# Learned estimates of DFT results for known or invented materials (not first-principles results)

We ran ML-r²SCAN on WScN₂ [#187] and found that its shear modulus is 174 GPa.

When Ca5NbN5 [P6/mmm] is calculated with ML-r²SCAN, the shear modulus is 43.2 GPa.

When Ru₃Ir₉Ga₈Cr₂Al₂ [#156] is calculated with ML-r²SCAN, the shear modulus is 111 GPa.

We ran ML-r2SCAN+rVV10 on CrSiTeO₈ [#2] and found that its shear modulus is 27.3 GPa.

When HfNBr [Pmmn] is calculated with ML-r2SCAN+rVV10, the shear modulus is 32.6 GPa.

When AgBa₂GeSi₂ [#69] is calculated with ML-r²SCAN, the shear modulus is 39.4 GPa.

We ran ML-r²SCAN on BaSm4Si3O12Se [P-1] and found that its shear modulus is 51 GPa.

When Sn₃Mg₄SiN₈ [#6] is calculated with ML-r2SCAN+rVV10, the shear modulus is 73 GPa.

When In₅YLa₄ [#123] is calculated with ML-r²SCAN, the shear modulus is 21.9 GPa.

We ran ML-r²SCAN on Al₂IrRhNi₂Hf₂ [#115] and found that its shear modulus is 56 GPa.

We ran ML-r²SCAN on Ta₂Cu₃ [#74] and found that its shear modulus is 70 GPa.

When SnPd₂Ca₅ [#140] is calculated with ML-r²SCAN, the shear modulus is 18.9 GPa.